## CHoMnNiP (C2/m)
ML-DFT-r2SCAN results
remark: 4f moments left out
lead of parallel spins over the best other order: -68 meV per magnetic atom

## As$_4$Ga$_4$HgTe (R3m)
ML-DFT-r2SCAN results
ionic permittivity: 3.52

## amorphous calcium hafnium oxide (Hf/(Ca+Hf) = 0.44)
ML-r2SCAN with HSE06's shift results
remark: a learned potential made the glass; this method failed a lab check
refractive index at 633 nm: 1.911

## Bi$_2$CdO$_4$ (I4$_1$)
ML-r2SCAN shifted to the HSE06 gap results
refractive index at 589 nm (across c): 2.37

## magnesium titanate (P$\bar{3}$1c)
ML-DFT-r2SCAN results
cohesive energy: 6.21 eV/atom

## Co$_2$CuHf (Fm$\bar{3}$m)
ML-DFT-r2SCAN results
magnetisation: 0.004 T

## IrSSb (Pmn2$_1$)
ML-DFT-r2SCAN results
r2SCAN gap without the coupling: 0.91 eV

## Co$_5$LiO$_8$ (R$\bar{3}$m)
ML-r2SCAN+U results
hole mass (along c): 8.3 m_e